Rough figures, taken from calculations and perturbed at random

- ferroelectric orthorhombic HfO$_2$, defect pair of Sc on the Hf site and Si on the Hf site: approximate HSE06 (remark: the host may rearrange around Sc_Hf–Si_Hf(+2); the host may rearrange around Sc_Hf(+1)) E$_{bind}$ ($\mathrm{Sc_{Hf}}$[+] + $\mathrm{Si_{Hf}}$[+] → ($\mathrm{Sc_{Hf}}$-$\mathrm{Si_{Hf}}$)[2+], positive means attraction) 0.38 eV
- diamond cubic Si (Fd-3m), Se on Si's site next to interstitial Si: approximate HSE06 (remark: Se_Si–Si_i(0) has rearranged away from the named sites) E$_{bind}$ (neutral pair from neutral constituents, positive means attraction) 3.84 eV
- low quartz (SiO$_2$), defect pair of Mg on the Si site and P on the Si site: approximate HSE06 (remark: the host may rearrange around Mg_Si–P_Si(+2); the host may rearrange around Mg_Si(+1); a lower state of Mg_Si(+1) may be missing) E$_{bind}$ ($\mathrm{Mg_{Si}}$[+] + $\mathrm{P_{Si}}$[+] → ($\mathrm{Mg_{Si}}$-$\mathrm{P_{Si}}$)[2+], positive means attraction) 0.42 eV
- alpha-Al$_2$O$_3$ (No. 167), defect pair of Mg on the Al site and interstitial Cu: approximate HSE06 (remark: Mg_Al–Cu_i can rearrange into a lower defect) E$_{bind}$ (neutral pair from neutral constituents, positive means attraction) 7.78 eV